{"formula": "crystalline Cd/a-HfSiO4 gate stack", "xc": "ML-r2SCAN meta-GGA", "remark": "a learned potential made the glass", "unrelaxed work of separation [J/m2]": 0.22}
{"formula": "orthorhombic dicalcium germanide", "case": "H(i), defect formation energy minimized over growth conditions", "xc": "ML-r2SCAN with HSE06 band edges", "remark": "further charges may be stable", "defect formation energy at mid-gap [eV]": 0.63}
{"formula": "R-3m Bi4Se3(0001) on Fd-3m Ge(111)", "xc": "ML-r2SCAN+rVV10 with HSE06 band edges", "remark": "this method failed a lab check", "n-type barrier height [eV]": 0.60}
{"formula": "Rb2Hf2Se3", "sg": "P2_1/c", "case": "(110) facet", "xc": "ML-r2SCAN+rVV10", "specific surface energy [J/m2]": 0.36}